Properties predicted by machine learning for real and hypothetical materials.

## monoclinic Th(AsO4)I in C2/m, No. 12
ML-r2SCAN results
hole mass: 0.99 m_e

## hexagonal La3MnInS7 in P63, No. 173, (10-11) surface plane
ML-r2SCAN results
ionization potential: 5.10 eV

## PtAl2 on 3C-SiC(001)
ML-r²SCAN with HSE06 band edges results
remark: this method failed a lab check
electron barrier: 0.72 eV

## RbI(100)/orthorhombic CsPbBr3(010) heterointerface
ML-r²SCAN+rVV10 with HSE06 band edges results
valence offset (film less substrate): -0.77 eV

## Co–Fe–Ta–B glass (58 at.% Co, 17 at.% Fe, 12 at.% Ta and 13 at.% B)
ML-r2SCAN results
remark: a learned potential made the glass
formation energy: 0.01 eV/atom

## Ta(110)/1L-GaTe
ML-r²SCAN+rVV10 with HSE06 band edges results
remark: this method failed a lab check
electron barrier: 0.71 eV

## Y2Rh4Ge3In in P-4m2
ML-r2SCAN results
formation energy: -0.83 eV per atom

## monoclinic MgP2O6 (magnesium metaphosphate) in C2/c, No. 15, (001) surface plane, from the bulk band edges
ML-r2SCAN results
ionization potential: 9.11 eV

## orthorhombic Pt2TiO6 in Pbcn, No. 60
ML-evGW0 results
predicted band gap: 2.25 eV

## KUVSe6 in P21/c
ML-r2SCAN results
mean electron effective mass: 10.0 electron masses

## hexagonal V5Ge3 in P63/mcm, No. 193, vacancy-mediated vanadium self-diffusion, path: the easiest
ML-r²SCAN on a learned potential's paths results
migration barrier: 1.52 eV

## monoclinic Sr2Ti2O7 in C2/m, No. 12
ML-r²SCAN+U results
formation energy: -3.07 eV per atom

## Ba0.5Pb0.5TiO3–CaZr0.75Ti0.25O3 heterointerface grown on KNb0.75Sb0.25O3(001)
an ML model of a dielectric-dependent hybrid+SOC results
remark: this method failed a lab check
electron barrier from the first layer into the second: 1.16 eV

## monoclinic TlEr2W2O8(PO4) in C2/c, No. 15
ML-PBE0 results
remark: 4f levels left out
predicted band gap: 5.83 eV

## trigonal Mo3Se4S2 in P3m1, No. 156
ML-HSE06 results
predicted band gap: 0.94 eV

## AsOF3 in Pnma, (010) surface
ML-r²SCAN+rVV10 results
ionization potential: 10.01 eV

## tetragonal MgBeTe2 in I-42d, No. 122
ML-r2SCAN results
shear modulus: 23.0 GPa

## Pt3Sn(111) on OsO2(101) (rutile structure)
ML-r²SCAN+rVV10 results
remark: this method failed a lab check
work of separation: 1.82 J/m²

## monoclinic Ca2CrNi11Pt4 in Cm, No. 8
ML-r2SCAN results
formation energy: -0.19 eV per atom

## amorphous W0.49Zr0.41Ta0.1Ox
ML-r²SCAN+rVV10 results
remark: a learned potential made the glass
density: 5.74 g/cm³

## hexagonal Nb4Fe9Se26 in P-62c, No. 190, (10-10) surface plane
ML-r²SCAN+rVV10 results
work function: 5.25 eV

## tetragonal Zr4ZnSn in P4/mcc, No. 124
ML-r2SCAN results
bulk modulus: 107 GPa

## amorphous In0.48Ge0.45La0.07Ox
ML-r2SCAN results
remark: a learned potential made the glass
static dielectric constant: 13.1

## β-Al0.5In0.5GaO3–β-In0.25Ga1.75O3 heterointerface grown on β-Al0.5In0.5GaO3(010)
an ML model of a dielectric-dependent hybrid+SOC results
remark: this method failed a lab check
hole barrier from the first layer into the second: 0.20 eV